At the ML model of a dielectric-dependent hybrid with spin–orbit coupling level, BaxSr1−xHfO3 (x = 0.5)/SrHfO3 on PrScO3(001) (remark: this method failed a lab check) shows an electron barrier from the first layer into the second of 0.3 eV. At the ML-r²SCAN+U level, the (10-1) surface of Pb2CrNbO6 (space group P21/c) (from the bulk band edges) shows an ionization potential of 5.1 eV. At the ML-HSE06 level, SrInGa9Ag5 (space group Pnma) shows an estimated band gap of 0.0 eV. At the ML-r²SCAN+rVV10 level, KCrGeSe3 (space group P-1) shows an estimated band gap of 0.9 eV. According to ML-r2SCAN, YAgGe (space group F-43m) (T = 300 K) has an isotopically pure lattice thermal conductivity of 5 W/(m K). According to ML-r2SCAN, Na3TaSe4 (space group P-42_1c) (remark: without LO-TO splitting) has a highest zone-center phonon of 286 cm-1. According to ML-r2SCAN, Al3ScO6 (011) (space group P-1) has an ionization potential of 7.6 eV. At the ML-r2SCAN level, the (103) surface of CaAlSiIrRu (space group P4/nmm) shows a work function of 4.0 eV.